Estimates, from a fitted model

# ML-estimated band gap [eV]; ML-estimated volume per atom [Å³]; ML-estimated thermal conductivity λ [W/(m K)]
ScPS4 2.5 22.3 3.30
Be3Sb1.96As0.04 0.68 17.26 9.4
Sn6Bi2Se2S7 0.8 25.3 0.68
CsY0.98Yb0.02Te2 2.4 38.8 1.21
GaGe0.05N0.95 2.9 11.64 50
Al1.99Ga0.01O3 8.8 8.56 23.9
Na3KMnSb2 1.0 30.4 1.45
Ba3FeN2.7Bi0.3 0.45 23.6 1.08